Task: estimate the ML-HSE06+SOC result for the interface of CdS0.25Se0.4375Te0.3125 with In0.75Ga0.25As0.3125P0.6875 on In0.5625Ga0.4375As(001) (remark: this method failed a lab check).
Answer: hole barrier from the first layer into the second -0.1 eV